Estimates for ideal, clean interfaces

1. Ru(0001) on a GaAs(111)A substrate: ML-estimated r²SCAN+rVV10 (remark: this method failed a lab check: work of separation) interface separation energy 2.58 J/m2
2. P6222 NbSi2(0001) on P212121 BeO2H2(101): ML-estimated r²SCAN+rVV10 (remark: this method failed a lab check: work of separation) interface separation energy 0.84 J/m2
3. NiAl(110) in contact with GeO$_{2}$(0001) (quartz type): ML-estimated r²SCAN+rVV10 (remark: this method failed a lab check: a work of adhesion's change between two substrates) work of interfacial separation per unit area 0.46 J/m2
4. Ce(111) on ZrO2(001) (baddeleyite structure): ML-estimated r²SCAN+rVV10 (remark: this method failed a lab check: a work of adhesion's change between two substrates) work of interfacial separation per unit area 2.1 J/m2